Rough figures, taken from calculations and perturbed at random

bixbyite In2O3, complex of a Mg_In substitution and substitutional Zr on the In sublattice; approximate HSE06; binding energy (positive if they attract) (between neutral defects) 2.26 eV
zinc-blende AlAs, nearest-neighbour pair of a single Al vacancy and the V_As defect; approximate HSE06; transition level above valence band (0/-2) 1.61 eV